Surrogate-model predictions

ML-predicted r²SCAN+rVV10 predicts that a film of NaLuS2(10-14) on MoO3(100) has a work of separation of 0.68 J m-2.
ML-predicted r²SCAN+rVV10 gives a film of AlTi4N3(0001) on AlGaN2(100) [wurtzite (11-20)] (remark: this method failed a lab check: work of separation) a work of separation of 3.59 J m-2.
ML-predicted r²SCAN+rVV10 predicts that a film of NiB(010) on TiO2(100) (P4_2/mnm) (remark: this method failed a lab check: work of separation) has a work of separation of 0.84 J m-2.
ML-predicted r²SCAN+rVV10 gives a film of Hf(10-10) on HgF2(100) (remark: this method failed a lab check: work of separation) a work of separation of 5.82 J m-2.
ML-predicted r²SCAN+rVV10 gives a film of SrGa4(101) on PdHg(110) a work of separation of 2.11 J m-2.
ML-predicted r²SCAN+rVV10 predicts that a film of CoSn2(101) on RbDyS2(10-11) (remark: this method failed a lab check: work of separation) has a work of separation of 0.53 J m-2.
ML-predicted r²SCAN+rVV10 gives a film of monoclinic MoO2(10-1) on PtGe(001) a work of separation of 0.96 J m-2.
ML-predicted r²SCAN+rVV10 gives a film of Ni(110) on Sr2Nb2O7(010) (remark: this method failed a lab check: work of separation) a work of separation of 1.14 J m-2.